| compound | symmetry | system | theory | ionization energy [eV] |
|---|---|---|---|---|
| LiCu3YMoO6 | C2 | (100) surface | ML-DFT-r2SCAN | 4.2 |
| SrH(OH) | P21/m, no. 11 | (10-1)-oriented surface | ML-DFT-r2SCAN | 4.8 |
| Ba3As2P | P-62m | (30-31) surface | ML-r2SCAN+rVV10 | 2.7 |
| Ti2NiMnO6 | P21/c | (111) surface | ML-r2SCAN+U | 5.7 |
| Mg2GaGeSiN5(101) | C2221, no. 20 | - | ML-DFT-r2SCAN | 5.1 |
| FrCsK4As2(111) | Pmmn, no. 59 | - | ML-r2SCAN+rVV10 | 1.7 |
| GeW7Si16O48(001) | C2, no. 5 | - | ML-DFT-r2SCAN | 5.4 |
| PdRe2O8(10-1) | C2/c, no. 15 | - | ML-DFT-r2SCAN | 7.6 |
| RbNbF6 | R-3 | (11-20) surface | ML-DFT-r2SCAN | 10.1 |
| MnAlSi(110) | I4mm, no. 107 | - | ML-DFT-r2SCAN | 4.4 |
| GaCrO4(20-1) | C2/m, no. 12 | - | ML-DFT-r2SCAN | 6.9 |
| Tl2S3 | Cc | (010) surface | ML-r2SCAN+rVV10 | 4.6 |